These calculated values have been blurred a little, so none is exact.

We report the approximate HSE06 hybrid DFT energy with respect to the main interfacial site when replacing Ge in the first atomic layer of germanium for Se in place of Ge at the interface of GaAs on Ge(110) (1.46×10¹⁴ per cm²) as 0.01 eV.
Approximate r2SCAN meta-GGA predicts the solute energy relative to the main interface site (Si site, second atomic layer on the Si side) for Tl incorporated on Ge or Si sites at the boundary between the Ge layer and the underlying Si(111) (incorporated dose: 1.95x10^14 at/cm2) to be about 0.28 eV.
Approximate r2SCAN meta-GGA | Si<sub>0.5</sub>Ge<sub>0.5</sub> on Ge(001) with a substitutional Sn impurity (Ge or Si site) at the interface (incorporated dose: 1.55x10^14 at/cm2) (remark: the alloy is an ordered stand-in) | energy for Ge-site substitution in the third atomic layer of Ge with respect to the main interfacial site | 0.0 eV
System: the Al<sub>0.25</sub>Ga<sub>0.75</sub>As/GaAs(001) heterojunction with an interfacial O_As defect (incorporated dose: 1.56x10^14 at/cm2); functional: approximate r2SCAN meta-GGA; relative energy for As-site substitution in the fourth GaAs atomic layer (main interface site = 0): about 0.52 eV.
The approximate HSE06 hybrid DFT value of the solute energy relative to the main interface site (Ge site, second atomic layer on the Ge side) for the Cu interstitial at the interface between the Ge layer and the underlying Si<sub>0.25</sub>Ge<sub>0.75</sub>(001) (incorporated dose: 1.59x10^14 at/cm2) (remark: another sort of site lies lower; the alloy is an ordered stand-in) is 0.0 eV.
Note on Al in place of Ge or Si at the interface of Si0.5Ge0.5 on Si(110) (1.19×10¹⁴ per cm²) (remark: the alloy is an ordered stand-in): total energy with the impurity replacing Si in the first atomic layer of Si<sub>0.5</sub>Ge<sub>0.5</sub> minus that with it at the main interface site with approximate r2SCAN meta-GGA is 0.17 eV.
